Surrogate-model predictions

monoclinic ZrO2, nearest-neighbor pair of substitutional phosphorus on the zirconium sublattice and an aluminum atom occupying a zirconium site by ML-HSE06 (remark: shallow levels aren't counted) => 0/-2 level, VBM-referenced 4.33 eV
C-type Sc2O3, single Mg atom replacing Sc and a single C atom replacing O on neighbouring sites by estimated HSE06 (remark: shallow levels aren't counted) => thermodynamic +1/0 level above the valence band 3.49 eV
c-In2O3, Se on O's site next to interstitial N by ML-predicted HSE06 (remark: shallow levels aren't counted) => +1/0 thermodynamic level below the CBM 0.48 eV
bixbyite Y2O3, Ga(i), q = -1 by surrogate r2SCAN => migration barrier 0.99 eV
cubic BN, As_N-Y_B complex by ML-predicted HSE06 (remark: shallow levels aren't counted) => transition level for +2/+1 relative to the VBM 1.05 eV
α-Al2O3, nearest-neighbour pair of one Ga atom in place of a host Al atom and N occupying one O site by surrogate HSE06 => binding energy at E_F = mid-gap 0.24 eV
monoclinic HfO2, N substituting O and migrating via a O vacancy in the +3 charge state by ML-predicted r2SCAN => migration barrier 1.96 eV
CdTe [F-43m], 0 state of interstitial Mn, zinc-blende by ML-estimated r2SCAN => migration barrier 0.41 eV
silicon, Mo on Si's site next to interstitial N by estimated HSE06 => binding energy when E_F lies at mid-gap 1.59 eV
zinc-blende GaSb, +2 state of the Si_Ga–V_Ga complex by estimated r2SCAN => long-range migration barrier 1.88 eV
3C-SiC, complex of F substituting for Si and interstitial N at nearest-neighbour separation by ML-HSE06 (remark: shallow levels aren't counted) => +1/0 thermodynamic level below the CBM 0.72 eV
α-quartz SiO2, Ge at a site normally held by Si and one Ba atom in place of a host Si atom on neighbouring sites by estimated HSE06 (remark: shallow levels aren't counted) => +1/0 level relative to the VBM 1.25 eV